Rough figures, taken from calculations and perturbed at random.

The approximate r2SCAN functional places the E_m (3D) for O(i) diffusion in diamond-cubic germanium (q = 0) (remark: At the highest saddle the closed shell isn't the lowest electronic state) at about 1.95 eV.
Going by approximate r2SCAN, the intergranular segregation free energy for a solid solution of technetium in silver at a temperature of 550 K should be -0.20 eV.
In the case of P on Ge's site next to Sb on Ge's site in diamond-cubic Ge (Fd-3m), the metastable ε(2+/+) − E_v from approximate HSE06 is 0.4 eV.
Using approximate r2SCAN, we find that the lowest energy found at a separation of 4.65 Å relative to the nearest-neighbor pair (charge state +3) for the V(O)–Zr(Sc) complex in C-type scandia is -0.40 eV.
Modelling SrMg2Sb2 (0001) on top of ZnSiAs2 (110) with approximate r2SCAN+rVV10 with HSE06 band edges, one finds that the VBO (SrMg2Sb2 relative to ZnSiAs2) is 0.4 eV.
Q: What is the approximate r2SCAN E_bind (La(Hf) (q = -1) + Ta(Hf) (q = 0) ⇌ (La(Hf)–Ta(Hf)) (q = -1), positive if bound) for the Ta(Hf)–La(Hf) complex in HZO (HfZrO4) (No. 7, ordered mixed crystal)? A: about 0.12 eV.
Property: dopant segregation energy referenced to the bulk; system: B for Si in plane 3 (site 2, with 4 Si as neighbours) at a contact of amorphous Ti0.50Si0.50 on Si, sample 26; approximate r2SCAN (Ansatz, unrelaxed, k points: 2) value: about -1.03 eV.
For SrTiO3 (100) on top of YN (100), we find the approximate r2SCAN+rVV10 with HSE06 band edges VBO (SrTiO3 relative to YN) to be about -1.48 eV.
We consider the GaSe/BiOI vdW heterojunction (remark: this method failed a lab check: barrier for holes), for which the approximate r2SCAN+rVV10 with HSE06 band edges VBO (BiOI relative to GaSe) is about -0.78 eV.
For the ε(+/0) − E_v of V(O) in A-type lanthana, approximate PBE0 yields 4.66 eV.
With the approximate r2SCAN functional, the work of separation W_sep without relaxation for Ag3Sr on amorphous ZrO2 (remark: a learned potential made the glass) works out to about 1.52 J/m2.
What does approximate r2SCAN give for the highest transition state energy for dopant hopping of V(W)-mediated Sn(W) diffusion in bcc tungsten? about 0.64 eV.
